O8Pd3Sr2 in C2/m, No. 12 by ML-DFT-r2SCAN -> formation energy -1.41 eV/atom
B2CsF8Na in R-3, No. 148 by ML-DFT-r2SCAN -> shear modulus of elasticity 8.5 GPa
InxAl1−xAs (x = 0.125)/GaAs interface, strained to Si0.75Ge0.25 (001) by ML-HSE06 + SOC (remark: this method failed a lab check) -> CBO (second layer relative to the first layer) 0.12 eV
Nb2Te6Zr(11-21) in P31m, No. 157 by ML-DFT-r2SCAN -> γ_surf 0.29 J m⁻²
AgInS2 in I-42d, No. 122, neutral sulfur-site vacancy (V(S)), S-rich conditions by ML-HSE06+D3 -> defect formation energy 2.15 eV
InAs/Al0.9375Ga0.0625As on InP(110) by ML-HSE06 + SOC (remark: this method failed a lab check) -> CBO (second layer relative to the first layer) 0.84 eV
FePdRh6 in P4/mmm, No. 123 by ML-DFT-r2SCAN -> unscreened plasma frequency 5.04 eV
NdSe(100)/Gd2O3(110) Schottky contact by ML-r2SCAN+rVV10 with HSE06 band edges (remark: this method failed a lab check; 4f levels left out) -> n-type Schottky barrier height 0.87 eV
S6ScY3 in Immm, No. 71, T = 300 K by ML-r2SCAN+rVV10 -> isotopically pure lattice thermal conductivity 6.1 W/mK
Mg4MoO12Sb2Se in P-1, No. 2 by ML-r2SCAN+U -> mh 4.6 m₀
C48Si24H17N11 glass (2.461 g/cm3) by ML-r2SCAN+rVV10 (remark: a learned potential made the glass) -> formation energy per atom 0.07 eV/atom
Co2Pb in Fd-3m by ML-DFT-r2SCAN -> unscreened plasma frequency 4.01 eV
SrCa3Al2Os2O12 in P21 by ML-DFT-HSE06 -> optical dielectric constant 4.87
Ag2S6Sc2Ti in P-31m, No. 162 by ML-DFT-r2SCAN -> electron effective mass m* 1.09 m₀
hexagonal BN(0001)/tetragonal ZrO2(001) by ML-r2SCAN+rVV10 with HSE06 band edges -> VBO (film relative to the substrate) 2.38 eV
Ba4O19Sb6 in I23, No. 197, beryllium atom occupying an antimony lattice site (Be(Sb)) by ML-DD-RSH-CAM (remark: further charges may be stable) -> trap level Et − Ev (1+/0) 1.46 eV
Ca2HfO6W in P21/c, No. 14, neutral oxygen-site vacancy (V(O)), O-rich conditions by ML-r2SCAN+U -> defect formation energy 6.23 eV
AlSi6SnTa5W5 in P-43n, No. 218, neutral tungsten-site vacancy (V(W)), W-rich conditions by ML-DFT-r2SCAN -> defect formation energy 1.37 eV
Cu4DyGa2NiSn in Cm, No. 8 by ML-DFT-r2SCAN -> formation energy -0.30 eV/atom
IO5V in Pc, No. 7 by ML-DFT-r2SCAN (remark: without LO-TO splitting) -> top zone-centre optical mode 964 cm⁻¹
EuIrZnH6 in R-3 by ML-DFT-r2SCAN -> electron effective mass m* 0.67 m₀
Mg4Zr2RuCSe6O6 in P21/c by ML-r2SCAN+rVV10 -> formation energy -2.09 eV/atom
β-Al1.5In0.5O3/β-Al0.75In0.5Ga0.75O3 on β-Al0.5Ga1.5O3(001) by an ML model of a dielectric-dependent hybrid + SOC (remark: this method failed a lab check) -> CBO (second layer relative to the first layer) -0.78 eV
KNbO3/LaAlO3 interface, strained to NaTaO3 (001) by an ML model of a dielectric-dependent hybrid + SOC (remark: this method failed a lab check) -> VBO (first layer relative to the second layer) -0.03 eV
Ga2P4Sr3 in C2/c, No. 15 by ML-DFT-r2SCAN -> static dielectric constant ε0 16.7
CaIrMg4 in Pmma, No. 51 by ML-DFT-r2SCAN -> predicted band gap 0.00 eV
SZn in P63mc, No. 186, sulfur diffusion via vacancies, ion charge: -2, path: the easiest by ML-r2SCAN on a learned potential's paths -> migration energy barrier 1.69 eV
Ba3GeLa6N12Si2 in P2221, No. 17 by ML-DFT-r2SCAN -> electron effective mass m* 1.18 m₀
Ba0.5Sr0.5Hf0.75Ti0.25O3/SrZrxSn1−xO3 (x = 0.25) interface, strained to PrScO3 (001) by an ML model of a dielectric-dependent hybrid + SOC (remark: this method failed a lab check) -> CBO (second layer relative to the first layer) 0.38 eV
S6Te2Zr in C2/m, No. 12 by ML-r2SCAN+rVV10 -> electron effective mass m* 0.46 m₀
I12Li4PtRu in R-3, No. 148 by ML-r2SCAN+rVV10 -> electron effective mass m* 2.9 m₀
Br2O6Pd in P21/c, No. 14, palladium diffusion via vacancies, ion charge: 2, path: the easiest by ML-HSE06 on a learned potential's paths -> migration energy barrier 2.07 eV